Learned estimates of DFT results (not calculations)

Hf₈Zn₈Ni₈PdRh₇ in P6̄, hexagonal
functional: ML-r²SCAN
intensity reflection coefficient at 550 nm: 53 %

intermetallic NiPd₃Co₄ in I4/mmm, tetragonal
functional: ML-r²SCAN
intensity reflection coefficient at 550 nm: 66 %